Machine-learning estimates, not calculations

crystal & functional & remark & result \\
\hline
SrMg(100) [Pm-3m] covered by YAg(100) [Pm-3m] & ML-estimated r2SCAN+rVV10 & - & work of separation per unit area 1.9 J/m^2 \\
Ti6Ge5(110) [Ibam] covered by TbHg(111) [Pm-3m] & ML-estimated r2SCAN+rVV10 & - & work of separation per unit area 2.8 J/m^2 \\
Ag(111) [Fm-3m] covered by MoB2(10-11) [R-3m] & ML-estimated r2SCAN+rVV10 & - & work of separation per unit area 2.5 J/m^2 \\
BaTiO3(100) [P4mm] covered by V(100) [Im-3m] & ML-estimated r2SCAN+rVV10 & this method failed a lab check: work of separation & work of separation per unit area 3.2 J/m^2 \\
NaInSe2(10-14) [R-3m] covered by Ru(10-10) [P6_3/mmc] & ML-estimated r2SCAN+rVV10 & this method failed a lab check: work of separation & work of separation per unit area 2 J/m^2 \\
Cmcm CaAg(001) on Pnma SrHfO3(001) & ML-estimated r2SCAN+rVV10 & this method failed a lab check: work of separation & work of separation per unit area 1.4 J/m^2 \\
BPO4(100) [I-4] covered by MoGe2(001) [Pnma] & ML-estimated r2SCAN+rVV10 & this method failed a lab check: work of separation & work of separation per unit area 0.5 J/m^2 \\
NiGe(001) [Pnma] covered by Fe2B(001) [I4/mcm] & ML-estimated r2SCAN+rVV10 & - & work of separation per unit area 3.4 J/m^2 \\
Ta3AlC2(0001) [P6_3/mmc] covered by CrB4(001) [Pnnm] & ML-estimated r2SCAN+rVV10 & - & work of separation per unit area 5.5 J/m^2 \\
Fm-3m Ir2P(100) on I4/m Ga2Te5(101) & ML-estimated r2SCAN+rVV10 & this method failed a lab check: work of separation & work of separation per unit area 3 J/m^2 \\
BiInO3(100) [Pna2_1] covered by V3Si(110) [Pm-3n] & ML-estimated r2SCAN+rVV10 & this method failed a lab check: work of separation & work of separation per unit area 3.4 J/m^2 \\
ZnGa2O4(110) [Fd-3m] covered by Dy2O2Te(103) [I4/mmm] & ML-estimated r2SCAN+rVV10 & - & work of separation per unit area 1.3 J/m^2 \\
Pm-3m HfRu(100) on I4/mmm Sr3Ti2O7(001) & ML-estimated r2SCAN+rVV10 & this method failed a lab check: work of separation & work of separation per unit area 1.5 J/m^2 \\
Al3Sc(111) on NiSi(111) (MnP structure) & ML-estimated r2SCAN+rVV10 & this method has passed no lab check, and failed one on pairs that react & interface separation energy 2.8 J/m^2 \\
R-3c Zr3O(10-11) on P-3m1 Co2AlSi2(01-11) & ML-estimated r2SCAN+rVV10 & - & work of separation per unit area 3.2 J/m^2 \\
CuAu(101) on rock salt-type KCl(001) & ML-estimated r2SCAN+rVV10 & this method failed a lab check: a work of adhesion's change between two substrates & interface separation energy 0.4 J/m^2 \\
LiRhO2(10-14) [R-3m] covered by Nb(100) [Im-3m] & ML-estimated r2SCAN+rVV10 & this method failed a lab check: work of separation & work of separation per unit area 3.8 J/m^2 \\
Im-3m Na(110) on P-4m2 AlInAs2(112) [zincblende (110)] & ML-estimated r2SCAN+rVV10 & this method failed a lab check: work of separation & work of separation per unit area 1 J/m^2 \\
ThOTe(001) [P4/nmm] covered by CuAlO2(10-10) [P6_3/mmc] & ML-estimated r2SCAN+rVV10 & - & work of separation per unit area 0.3 J/m^2 \\
ZrSi2(010) [Cmcm] covered by LaZn5(10-10) [P6/mmm] & ML-estimated r2SCAN+rVV10 & - & work of separation per unit area 2.9 J/m^2 \\
Pm-3m YPt3(100) on Pm-3m ScPd3(110) & ML-estimated r2SCAN+rVV10 & - & work of separation per unit area 4.2 J/m^2 \\
Pd16S7(110) [I-43m] covered by Li(110) [Im-3m] & ML-estimated r2SCAN+rVV10 & - & work of separation per unit area 2.7 J/m^2 \\
CaHBr(001) [P4/nmm] covered by AgCl(100) [Fm-3m] & ML-estimated r2SCAN+rVV10 & - & work of separation per unit area 0.4 J/m^2 \\
Ag3Sn(021) [Pmmn] covered by Ti5Te4(110) [I4/m] & ML-estimated r2SCAN+rVV10 & - & work of separation per unit area 0.8 J/m^2 \\
Cr(110) on Sc-ended ScB2(11−21) (aluminium diboride structure) & ML-estimated r2SCAN+rVV10 & this method has passed no lab check, and failed one on pairs that react & interface separation energy 2.7 J/m^2 \\
BiOCl(001) [P4/nmm] covered by Co2Al9(001) [P2_1/c] & ML-estimated r2SCAN+rVV10 & this method failed a lab check: work of separation & work of separation per unit area 0.5 J/m^2 \\
P63/mmc WB2(0001) on P4/mmm MnIr(101) & ML-estimated r2SCAN+rVV10 & - & work of separation per unit area 4.9 J/m^2 \\
Zn(0001) on rhenium trioxide-type ReO3(110) & ML-estimated r2SCAN+rVV10 & this method has passed no lab check, and failed one on pairs that react & interface separation energy 0.6 J/m^2 \\
Pb(111) on ZrC(001) (rock salt structure) & ML-estimated r2SCAN+rVV10 & this method has passed no lab check, and failed one on pairs that react & interface separation energy 1.3 J/m^2 \\
LiPd(0001) [P-6m2] covered by HoRh(111) [Pm-3m] & ML-estimated r2SCAN+rVV10 & - & work of separation per unit area 2.9 J/m^2 \\
Co2MnSi(111) [Fm-3m] covered by FeSn(0001) [P6/mmm] & ML-estimated r2SCAN+rVV10 & - & work of separation per unit area 4.2 J/m^2 \\
RbSmS2(0001) [R-3m] covered by SrCaGe(001) [Pnma] & ML-estimated r2SCAN+rVV10 & - & work of separation per unit area 0.7 J/m^2 \\